Estimated by a model fitted to DFT

With ML-estimated r2SCAN+rVV10, we obtain for Fm-3m SrS(100) grown on P-42m AgIn5Se8(001) a work of separation of 0.54 J m⁻². Calculations on P6/mmm YGa2(0001) on I-42d AgAlTe2(110) with ML-estimated r2SCAN+rVV10 (remark: this method failed a lab check: work of separation) yield a work of separation of 1.81 J m⁻². Calculations on Fm-3m ZrN(100) grown on R-3m BaTiF6(10-10) with ML-estimated r2SCAN+rVV10 (remark: this method failed a lab check: work of separation) yield a work of separation of 1.21 J m⁻². Calculations on Im-3m K(110) grown on Pnma YAlO3(001) with ML-estimated r2SCAN+rVV10 (remark: this method failed a lab check: work of separation) yield a work of separation of 0.54 J m⁻². Calculations on Fm-3m Al(110) on C2/m MgV2O6(001) with ML-estimated r2SCAN+rVV10 (remark: this method failed a lab check: work of separation) yield a work of separation of 1.11 J m⁻². Calculations on P-3m1 Zr5Te6(11-20) grown on Fd-3m MgCu2(110) with ML-estimated r2SCAN+rVV10 yield a work of separation of 1.96 J m⁻². With ML-estimated r2SCAN+rVV10, we obtain for P4_2/nmc ZrO2(001) grown on Pm-3m KZnF3(100) a work of separation of 1.33 J m⁻². Calculations on Cmcm ScGe(010) grown on F-43m InP(111)B with ML-estimated r2SCAN+rVV10 (remark: this method failed a lab check: work of separation) yield a work of separation of 1.73 J m⁻².